According to ML-HSE06+SOC, the Al₀.₇₅Ga₀.₂₅As/Al₀.₈₁₂₅Ga₀.₁₈₇₅As₀.₇₅Sb₀.₂₅ heterojunction, (110) orientation, at the in-plane lattice constant of GaAs₀.₆₈₇₅P₀.₃₁₂₅ (remark: this method failed a lab check) has an electron barrier from the first layer into the second of -0.2 eV.
At the ML-r2SCAN with hybrid band edges level, amorphous Ba0.9Y0.1O1.05 on GaN (remark: a learned potential made the glass; this method failed a lab check) shows an electron barrier of 0.8 eV.
According to ML-DFT-r2SCAN, orthorhombic Ba₇ZrSc₁₀Rh₁₄ (Cmmm, No. 65) has a plasma frequency of 2.6 eV.
According to ML-r2SCAN+rVV10, amorphous Al₀.₆₁P₀.₃₉O₀.₂₆N₁.₀₉ (remark: a learned potential made the glass) has a density of 3.2 g/cm³.
At the ML-DFT-r2SCAN level, VNi6Pt2 (C2/m) shows a formation energy of -0.2 eV per atom.
At the ML-r2SCAN+rVV10 with HSE06 band edges level, a H interstitial in trigonal InGeS₃ (P3̄1m, No. 162) (in the growth that favours it most) (remark: further charges may be stable) shows a formation energy with Fermi level in mid gap of 1.0 eV.
At the ML-DFT-r2SCAN level, cubic Sr₃Pd₆Ga₂ (Im3̄m, No. 229) shows a formation energy of -0.7 eV per atom.
According to ML-DFT-r2SCAN, MgSnO3 (R3c) has a mean lattice thermal conductivity with one isotope of each element at 300 K by the Boltzmann equation in r2SCAN of 19 W/(m K).